Surrogate-model predictions

Within ML-estimated r2SCAN+rVV10, a ScNi2(100)/InSb(100) junction (remark: this method failed a lab check: work of separation) is found to have a work of separation of 2.66 J/m².
Within ML-estimated r2SCAN+rVV10, a Ru4Si3(001)/AgGaS2(110) junction (remark: this method failed a lab check: work of separation) is found to have a work of separation of 1.81 J/m².
Within ML-estimated r2SCAN+rVV10, a cubic C(111)/Mg2Si(110) junction is found to have a work of separation of 3.6 J/m².
a ZrTe(10-10)/tetragonal ZrO2(100) junction was studied in ML-estimated r2SCAN+rVV10 (remark: this method failed a lab check: work of separation), where its work of separation equals 0.41 J/m².
Cmce CoGe2(201) on P-31m BaSb2O6(10-11) was studied in ML-estimated r2SCAN+rVV10 (remark: this method failed a lab check: work of separation), where its work of separation equals 1.21 J/m².
a PbS(100)/InOF(101) junction was studied in ML-estimated r2SCAN+rVV10, where its work of separation equals 0.53 J/m².
a ScAlCO(01-12)/FeF2(001) junction was studied in ML-estimated r2SCAN+rVV10, where its work of separation equals 1.8 J/m².
the K(110)/lithium niobate-type LiTaO3(10−10) interface was studied in ML-estimated r2SCAN+rVV10 (remark: this method failed a lab check: a work of adhesion's change between two substrates), where its work of separation equals 0.81 J/m².